# Output of a DFT surrogate for possibly hypothetical materials

We ran ML-HSE on a-Si₀.₄₇Al₀.₂₂Ti₀.₁₈La₀.₁₃Ox (remark: a learned potential made the glass) and found that its predicted band gap including tail states is 4.70 eV.
When the Na(110)/LiCl(110) interface is calculated with ML-r2SCAN+rVV10 (remark: this method failed a lab check), the interfacial cleavage energy is 0.27 J m⁻².
When a vacant Ge site in rhombohedral Li₂GeTeO₆ [R3, No. 146] is calculated with ML-HSE (remark: further charges may be stable), the E(+1/0) - E_VBM is 1.80 eV.
We ran ML-HSE on triclinic In₂Nb₂O₇ [P1, No. 1] and found that its predicted band gap is 2.34 eV.
When rhombohedral NiGeSe₃ [R3̄, No. 148] is calculated with ML-r2SCAN+U (remark: without LO-TO splitting), the highest-frequency Γ mode without LO–TO splitting is 303 cm⁻¹.
We ran ML-r2SCAN+U on tetragonal Mg₆ZnCrO₈ [P4/mmm, No. 123] and found that its predicted band gap is 0.00 eV.
When WPt12Sn3 [P4/mmm] is calculated with ML-r²SCAN, the ħω_p is 2.30 eV.
We ran ML-r2SCAN+rVV10 on a-Se₀.₄₅Sb₀.₃P₀.₁₅Ge₀.₁ (remark: a learned potential made the glass) and found that its ΔEf is -0.07 eV per atom.